Task: estimate the ML-PBE0 result for HfZrPb12O16 [P21/m].
Answer: static dielectric constant 19.4